Surrogate-model predictions

We ran ML-HSE06 on the nearest-neighbour pair of Sc substituting for Hf and one Si atom in place of a host O atom in monoclinic HfO2 (P21/c) and found that its pair binding energy at total charge +5 is 2.03 eV.
We ran ML-estimated HSE06 on Lu substituting for Al directly beside the N_O substitutional defect in α-Al2O3 and found that its complex binding energy, Lu_Al(0) + N_O(0) → Lu_Al–N_O(0) is 0.09 eV.
We ran ML-HSE06 on F substituting for C in the first coordination shell of B substituting for C in 4H-SiC and found that its binding energy (positive if they attract) (B_C(-1) + F_C(+3) → B_C–F_C(+2)) is 1.59 eV.